## YH2(110) [Fm-3m]/Co2MnAl(110) [Fm-3m] interface
ML-r2SCAN+rVV10 results
work function of the film minus that of the substrate: -2.83 eV

## Fm-3m Ir(111) on P63/mmc Ti2AlN(0001)
ML-r2SCAN+rVV10 results
work function of the film minus that of the substrate: 0.72 eV

## CuS(0001) [P63/mmc]/Ru(0001) [P63/mmc] interface
ML-r2SCAN+rVV10 results
work function of the film minus that of the substrate: -1.32 eV

## Au(110) [Fm-3m]/Pm(0001) [P63/mmc] interface
ML-r2SCAN+rVV10 results
work function of the film minus that of the substrate: 1.75 eV

## ScGe(111) [Cmcm]/ScSi(111) [Cmcm] interface
ML-r2SCAN+rVV10 results
work function of the film minus that of the substrate: 0.02 eV

## HoS(100) [Fm-3m]/WP2(021) [Cmc21] interface
ML-r2SCAN+rVV10 results
work function of the film minus that of the substrate: -2.60 eV

## InBi(001) [P4/nmm]/SrAg5(0001) [P6/mmm] interface
ML-r2SCAN+rVV10 results
work function of the film minus that of the substrate: 0.51 eV

## Pt(111) [Fm-3m]/LaRh2(111) [Fd-3m] interface
ML-r2SCAN+rVV10 results
work function of the film minus that of the substrate: 2.85 eV

## TaAs2(20-1) [C2/m]/La(100) [Fm-3m] interface, lattice match 2
ML-r2SCAN+rVV10 results
work function of the film minus that of the substrate: 2.39 eV

## P4/mmm PdHg(101) on P63/mmc CuSe(0001)
ML-r2SCAN+rVV10 results
work function of the film minus that of the substrate: 0.87 eV

## HfTe5(010) [Cmcm]/W(110) [Im-3m] interface
ML-r2SCAN+rVV10 results
work function of the film minus that of the substrate: -0.46 eV

## Pm-3m PdCu3(100) on P-6m2 MoP(0001)
ML-r2SCAN+rVV10 results
work function of the film minus that of the substrate: 0.52 eV